## ZnTiO₃(0001) (ilmenite structure) covered by Cr(110)
ML-r2SCAN+rVV10 with HSE06 band edges results
electron barrier: 1.04 eV